Surrogate-model predictions for materials that may not exist:

Crystal	Space group	System	Theory	Remark	Result
Cd2SiTe2Se2	C2	-	ML-r2SCAN+rVV10	-	E$_{form}$ -0.5 eV/atom
Hf$_{2}$IrGe(102) slab	P2$_{1}$/m	-	ML-r²SCAN	-	workfunction 4.2 eV
P21/c HfO2(10-1) on I-42d CuGaSe2(110)	-	-	ML-r2SCAN+rVV10	this method failed a lab check	work of separation (WoS) 1.0 J/m²
Tl$_{2}$HfSe$_{3}$	P2$_{1}$/m	Nb substitutional on Hf	ML-HSE	further charges may be stable	(−/0) acceptor level above the valence band 0.7 eV